Mn2Pd9Cu in P4/mmm, No. 123 by ML-DFT (r2SCAN) => shear modulus of elasticity 54 GPa
ZnSSe (Se content 31.25%)/AlPSb (Sb content 18.75%), pseudomorphic on Ge(110) by ML-HSE06 with spin–orbit coupling (remark: this method failed a lab check) => Ec(AlP0.8125Sb0.1875) - Ec(ZnS0.6875Se0.3125) 0.02 eV
Ca2MgGe3 in R-3m, No. 166 by ML-DFT (r2SCAN) => shear modulus of elasticity 35.6 GPa
Ti6Mn8Co3Ni10Ge9 in P-3, No. 147 by ML-DFT (r2SCAN) => shear modulus of elasticity 78 GPa